According to ML-r²SCAN, NiZnC (I4̄3d) has a root-mean-square Fermi velocity of 4.7 ×10⁵ m/s.
At the ML-r²SCAN level, Y2CuGe2 (C2/m) shows a root-mean-square Fermi velocity of 3.4 ×10⁵ m/s.
According to ML-r²SCAN, AgPd₅Cu₂ (Immm) has a root-mean-square Fermi velocity of 4.4 ×10⁵ m/s.
According to ML-r²SCAN, La₃Zr₃Ti₂₀Ni₁₀ (P1) has a root-mean-square Fermi velocity of 1.5 ×10⁵ m/s.
At the ML-r²SCAN level, Zr6Fe5 (Immm) shows a root-mean-square Fermi velocity of 3.1 ×10⁵ m/s.
According to ML-r²SCAN+rVV10, La₂SbSe (R3̄m) has a root-mean-square Fermi velocity of 6.5 ×10⁵ m/s.
According to ML-r²SCAN, Ca₂Ni₃ZnGe₄ (P6̄m2) has a root-mean-square Fermi velocity of 5.9 ×10⁵ m/s.
At the ML-r²SCAN level, VRu₃ (Immm) shows a root-mean-square Fermi velocity of 4.5 ×10⁵ m/s.
According to ML-r²SCAN, V₂Ni₉Pb (P4/mmm) has a root-mean-square Fermi velocity of 1.9 ×10⁵ m/s.
At the ML-r²SCAN level, Li₂Lu₂Mn₃S₈ (R3c) shows a root-mean-square Fermi velocity of 2.0 ×10⁵ m/s.
At the ML-r²SCAN level, Ca2Pt4InZn3 (P-4m2) shows a root-mean-square Fermi velocity of 6.6 ×10⁵ m/s.
According to ML-r²SCAN, ScAu₂Zn (P6₃/mmc) has a root-mean-square Fermi velocity of 5.8 ×10⁵ m/s.
At the ML-r²SCAN+rVV10 level, Gd₄Bi₂SbN₂ (C2/m) shows a root-mean-square Fermi velocity of 5.4 ×10⁵ m/s.
At the ML-r²SCAN level, Ca₃PtAl₃ (C2/m) shows a root-mean-square Fermi velocity of 4.5 ×10⁵ m/s.
According to ML-r²SCAN+rVV10, NiCo₃Te₈ (R3̄m) has a root-mean-square Fermi velocity of 5.4 ×10⁵ m/s.
According to ML-r²SCAN, U₆V₂Bi₃Sb₃₄ (P2₁/m) has a root-mean-square Fermi velocity of 2.8 ×10⁵ m/s.
At the ML-r²SCAN level, Er₃Mg₂CuAs₅ (P6₃/mmc) shows a root-mean-square Fermi velocity of 5.3 ×10⁵ m/s.
At the ML-r²SCAN level, Na₃Y₅Sc₅In₃Br₂ (P4/mmm) shows a root-mean-square Fermi velocity of 2.4 ×10⁵ m/s.
According to ML-r²SCAN, Sr₂PdSi₃In₄ (P4̄m2) has a root-mean-square Fermi velocity of 6.3 ×10⁵ m/s.
At the ML-r²SCAN level, Ag₃NiS₄ (Pmn2₁) shows a root-mean-square Fermi velocity of 2.5 ×10⁵ m/s.
According to ML-r²SCAN, Mg₃PdPtSn₃ (P6̄) has a root-mean-square Fermi velocity of 8 ×10⁵ m/s.
According to ML-r²SCAN+rVV10, BaScSb (P4/nmm) has a root-mean-square Fermi velocity of 2.5 ×10⁵ m/s.
At the ML-r²SCAN level, Hf₂O₃ (R3̄) shows a root-mean-square Fermi velocity of 2.7 ×10⁵ m/s.
At the ML-r²SCAN level, Os3Ni6Al (P21/m) shows a root-mean-square Fermi velocity of 1.9 ×10⁵ m/s.